To the reader: each result here is what a machine-learned model estimates the named functional would give, not a calculation or measurement. Some random noise has been added.

The pair binding energy (energy of the isolated neutral defects minus that of the neutral pair) obtained with ML-HSE06 for the 1NN complex of a single N interstitial with Zr on the Sn sublattice in rutile SnO2 is 0.3 eV.
ML-HSE06 predicts the neutral-pair binding energy for one Ni atom in place of a host Ti atom adjacent to a single Ti interstitial in SrTiO3 to be 7.4 eV.
If you need the binding energy (energy released when two neutral defects form a neutral pair) for the nearest-neighbour pair of the Ru_i defect and a single Mn interstitial in rhombohedral LaAlO3, ML-HSE06 gives 0.9 eV.
The interfacial dopant segregation energy that ML-r2SCAN assigns to an interface between TaSi2 (CrSi2 type) and Ge(111) containing interstitial Au (remark: an idealized interface) is about -2.0 eV.
Note on Nb(110) in contact with MoO2(010) (tugarinovite structure) across an interface containing 4.3 atoms of Ti per square nanometre (remark: not checked against measurements): relaxed separation work (lower of the values for leaving the impurity on the film or on the substrate) with ML-r2SCAN is 3.4 J/m².
When a single Co interstitial at the Zr2Si/Si(111) interface (remark: an idealized interface) is treated with ML-r2SCAN, the interfacial segregation energy (energy at the preferred interface site, taking the semiconductor interior as zero) is about -1.9 eV.
Here the neutral complex binding energy for substitutional Na on the C site and the F_C substitutional defect on neighbouring sites in diamond is given by ML-HSE06 as 7.1 eV.
If ML-HSE06 is used for the dopant-decorated vacancy Bi3V in Ge (Fd-3m) with a single Nb interstitial attached, the resulting trapping energy (energy released when the neutral cluster binds one more neutral interstitial) is about 1.23 eV.
Result for a pair of adjacent defects in Al2O3 (R-3c) comprising Au on the Al sublattice and Zn substituting for Al, ML-HSE06 level, pair dissociation energy (energy needed to split the neutral pair into isolated neutral defects): 1.04 eV.
[ML-HSE06] The pair binding energy (energy of the isolated neutral defects minus that of the neutral pair) for an added W atom on top of the layer and Fe substituting for W on neighbouring sites in monolayer WSe2 is 2.7 eV.
According to ML-r2SCAN, the dopant segregation energy (positive if the dopant prefers the semiconductor interior to every interface site) for Mn at an interstitial site at the plane of contact between ZrGe2 and Ge(110) (remark: an idealized interface) equals -2.35 eV.
The value we adopt for the ML-HSE06 binding energy (neutral pair relative to its separate neutral parts, positive if bound) of a single Ag adatom immediately neighbouring Ga substituting for W in monolayer WS2 is 1.93 eV.
This section concerns one As atom in place of a host Si atom in the interfacial region of Mo/SiGe(001) (remark: an idealized interface), whose minimum segregation energy (interface minus semiconductor interior, at the most favourable site) in ML-r2SCAN is about -1.4 eV.
As for an extra Al atom between lattice sites directly beside the vanadium interstitial in germanium, the defect binding energy (pair and separate parts all uncharged, positive means bound) with ML-HSE06 comes out at 1.39 eV.
